Learned estimates of DFT results for materials that may not exist (not calculations):

## BeMg3Te4 (P-43m), missing Be atom, in the growth that favours it most
ML-r2SCAN+rVV10 with HSE06 band edges results
remark: further charges may be stable
formation energy ΔEf with the Fermi level at the center of the bandgap: 0.80 eV

## Na3Er2IrS6 (C2/m), Mg on Er's site, in the growth that favours it most
ML-r2SCAN with HSE06 band edges results
remark: further charges may be stable
formation energy ΔEf with the Fermi level at the center of the bandgap: -0.47 eV